crystal & space group & case & functional & result \\
\hline
Sc7AlI17Br7 & No. 98 & - & ML-r2SCAN+rVV10 & isotopically pure average lattice thermal conductivity at 300 K (r2SCAN, BTE) 0.37 W/mK \\
NbOF3 & Cmcm & at 300 K & ML-r2SCAN+rVV10 & isotopically pure κph 4.7 W/mK \\
ordered Ge0.625Si0.375O2 & No. 152 & T = 300 K & ML-r2SCAN+U & isotopically pure κph 3.4 W/mK \\
Hf3Cd2Hg8S16 & No. 130 & T = 300 K & ML-DFT (r2SCAN) & isotopically pure κph 0.63 W/mK \\
RbScSiS4 & No. 19 & T = 300 K & ML-r2SCAN+rVV10 & isotopically pure κph 1.18 W/mK \\
Ca5SnTe6 & No. 12 & T = 300 K & ML-DFT (r2SCAN) & isotopically pure κph 3.7 W/mK \\
Mg2SnGeAs4 & No. 82 & - & ML-DFT (r2SCAN) & isotopically pure average lattice thermal conductivity at 300 K (r2SCAN, BTE) 13.5 W/mK \\
KGe3AsP2 & No. 62 & temperature: 300 & ML-r2SCAN+rVV10 & isotopically pure average lattice thermal conductivity at 300 K (r2SCAN, BTE) 2.61 W/mK \\
Li2HgGeSe4 & No. 111 & - & ML-DFT (r2SCAN) & isotopically pure average lattice thermal conductivity at 300 K (r2SCAN, BTE) 1.67 W/mK \\
BaV2O(PO4)2 & No. 62 & T = 300 K & ML-r2SCAN+U & isotopically pure κph 1.75 W/mK \\
Cu2ZnSnTe3S & No. 8 & T = 300 K & ML-r2SCAN+rVV10 & isotopically pure κph 6.8 W/mK \\
KCoC4O4 & No. 15 & T = 300 K & ML-DFT (r2SCAN) & isotopically pure κph 0.77 W/mK \\
Ba3RaPb2F16 & C2/m & at 300 K & ML-DFT (r2SCAN) & isotopically pure κph 0.97 W/mK \\
SnSbP & No. 55 & T = 300 K & ML-r2SCAN+rVV10 & isotopically pure κph 7.8 W/mK \\
NaLi2RhH6 & No. 164 & T = 300 K & ML-DFT (r2SCAN) & isotopically pure κph 5.2 W/mK \\
Be3B8O6As6 & No. 25 & temperature: 300 & ML-DFT (r2SCAN) & isotopically pure average lattice thermal conductivity at 300 K (r2SCAN, BTE) 45 W/mK \\